Compound, Symmetry, System, Functional, Remark, Result
Ge1 N6 Sr7, Pbcn, nickel on the strontium site, ML-DD-RSH-CAM, further charges may be stable, charge-state transition level (0/-1) referenced to the VBM 1.86 eV
CaAuC2, Amm2, (102) surface, an ML model of the study of adsorption in HSE06 (starting from r2SCAN's structures), -, H adsorption energy (HSE06) -0.77 eV
In0.625Ga0.375As0.875Sb0.125/Al0.25Ga0.75As0.8125P0.1875 interface (substrate: GaAs(001)), -, -, ML-HSE06+SOC, this method failed a lab check, electron barrier from In0.625Ga0.375As0.875Sb0.125 into Al0.25Ga0.75As0.8125P0.1875 0.73 eV
Ag(001) on PbWO4(101) (scheelite structure), -, -, ML-r2SCAN+rVV10 with HSE06 band edges, -, n-type SBH 1.78 eV
Cu6SnWS8, F-43m, "Zn on Cu's site, in the growth that favours it most", ML-r2SCAN with HSE06 band edges, further charges may be stable, defect formation energy with EF halfway between the VBM and CBM 0.65 eV
Sc4NiRu2, R-3m, -, ML-r2SCAN, -, Drude plasma frequency 3.35 eV
amorphous Ge0.6P0.4O1.6N0.4 deposited on 4H-SiC, -, -, ML-r2SCAN with hybrid band edges, a learned potential made the glass; this method failed a lab check, electron tunneling barrier 1.60 eV
N2 W1 Zn1, P6_3/mmc, lithium on the zinc site, ML-HSE06, further charges may be stable, charge-state transition level (0/-1) referenced to the VBM 0.00 eV